## BaMg2As2(0001) [P-3m1] deposited on CuGaSe2(110) [I-42d], lattice match 2
ML-r²SCAN+rVV10 with HSE06 band edges results
barrier height for holes going from BaMg2As2 to CuGaSe2: -0.1 eV

## a-ScAlSiMgON (15.6 at.% Sc, 13.6 at.% Al, 9.2 at.% Si, 1.6 at.% Mg, 52.2 at.% O and 7.8 at.% N)
an ML model of a learned potential results
dens.: 3.2 g cm⁻³

## KSr5Ti4V2N12 (space group P4mm, no. 99)
ML-r²SCAN results
formation energy: -1.4 eV atom⁻¹

## K4As2O5 (space group R3c, no. 161)
ML-r²SCAN+rVV10 results
effective mass of holes: 8 mₑ

## Sm6NpV6CoO25 (space group Imma, no. 74)
ML-r²SCAN+U and HSE06 results
ε(0): 44

## Mg3CoAu2 (space group I4/mmm, no. 139)
ML-r²SCAN results
formation energy: -0.4 eV atom⁻¹

## amorphous Ba39Al25B19Zr17 oxide
ML-r²SCAN+rVV10 results
remark: a learned potential made the glass
dens.: 4.4 g cm⁻³

## Hf5Co3Sn3 (space group C2, no. 5)
ML-PBEsol + SOC results
electron-phonon resistivity at 300 K: 163 μΩ-cm

## SrRh2(MnO3)4 (space group P2/m)
ML-r²SCAN results
electronic dielectric constant: 7.1

## Co11OsAs4 (space group P1, no. 1)
ML-r²SCAN results
elastic shear modulus: 63 GPa

## amorphous Ge8Sb8Te84
ML-r²SCAN with HSE06's shift results
remark: a learned potential made the glass; this method failed a lab check
estimated Tauc gap: 0.5 eV

## AgGeGaS3 (space group Cm)
ML-r²SCAN results
isotopically pure average lattice thermal conductivity at room temperature (r2SCAN, BTE): 1.9 W/(m K)

## a-AlSiScON (20.1 at.% Al, 18.8 at.% Si, 2 at.% Sc, 35.4 at.% O and 23.6 at.% N)
ML-r²SCAN results
remark: a learned potential made the glass
estimated bandgap energy with band tails included: 3.1 eV

## amorphous germanium niobium hafnium titanium oxide (Nb/(Ge+Nb+Hf+Ti) = 0.23, Hf/(Ge+Nb+Hf+Ti) = 0.22, Ti/(Ge+Nb+Hf+Ti) = 0.19)
ML-r²SCAN with HSE06's shift results
remark: a learned potential made the glass; this method failed a lab check
estimated Tauc gap: 4.4 eV

## Al0.25Ga0.75As0.375P0.625/In0.75Ga0.25P on GaAs0.75Sb0.25(001)
ML-HSE06 + SOC results
remark: this method failed a lab check
barrier height for holes going from Al0.25Ga0.75As0.375P0.625 to In0.75Ga0.25P: 0.2 eV

## ScGaHfO5 (space group P1, no. 1)
ML-r²SCAN+U and HSE06 results
electronic dielectric constant: 3.8